Surrogate-model predictions

SrTa2O6(001) with a Ca(110) overlayer was studied in estimated r2SCAN+rVV10 (remark: this method failed a lab check: work of separation), where its work of separation equals 1.5 J m⁻².